Estimated by a model fitted to DFT

1. body-centered tetragonal In (001) on top of MAX-phase Zr₂InN (0001): ML-r²SCAN+rVV10 work of separation (WoS) 2.88 J/m2
2. tetragonal Ti₅Se₄ (100) on top of cubic Mg₂Sn (110): ML-r²SCAN+rVV10 (remark: this method failed a lab check: work of separation) work of separation (WoS) 0.63 J/m2
3. bcc V (110) on top of rhombohedral NdAlO₃ (101̄4): ML-r²SCAN+rVV10 (remark: this method failed a lab check: work of separation) work of separation (WoS) 2.69 J/m2
4. trigonal NiTe₂ (0001) on top of cubic ScSe (100): ML-r²SCAN+rVV10 work of separation (WoS) 0.98 J/m2
5. monoclinic ZnAs₂ (100) on top of tetragonal Sr₃Ti₂O₇ (001): ML-r²SCAN+rVV10 work of separation (WoS) 0.49 J/m2
6. cubic Fe (111) on top of fcc Pd (100): ML-r²SCAN+rVV10 work of separation (WoS) 3.95 J/m2
7. Fm-3m YB12(110) on P63mc CdS(11-20): ML-r²SCAN+rVV10 (remark: this method failed a lab check: work of separation) work of separation (WoS) 1.33 J/m2
8. orthorhombic CrB (010) on top of tetragonal BiOCl (001): ML-r²SCAN+rVV10 (remark: this method failed a lab check: work of separation) work of separation (WoS) 0.92 J/m2
9. rhombohedral Bi (011̄2) on top of cubic BaF₂ (111): ML-r²SCAN+rVV10 (remark: this method failed a lab check: work of separation) work of separation (WoS) 0.2 J/m2
10. body-centered tetragonal In (110) on top of cubic LiCl (100): ML-r²SCAN+rVV10 (remark: this method failed a lab check: work of separation) work of separation (WoS) 0.27 J/m2
11. trigonal CaZn₂As₂ (0001) on top of cubic HfO₂ (110): ML-r²SCAN+rVV10 work of separation (WoS) 1.24 J/m2
12. Fm-3m ZrB12(111) on Pm-3m YbHg(111): ML-r²SCAN+rVV10 work of separation (WoS) 3 J/m2